Surrogate-model predictions

Within ML-r2SCAN, mobile interstitial Ti in the +3 charge state in InP (zinc-blende) is found to have a migration energy of 1.6 eV.

Ge_Zn + V_Zn complex with charge 0 in ZnSe (zinc-blende) was studied in ML-HSE06, where its hopping barrier for long-range diffusion equals 1.78 eV.

Within ML-r2SCAN, migration of interstitial Zn in Si2N2O in Cmc21 (orthorhombic, charge +1) is found to have a migration energy of 0.46 eV.

The interstitial Pt atom, q = +2 in fluorite CaF2 was studied in ML-HSE06, where its activation energy for migration equals 2.12 eV.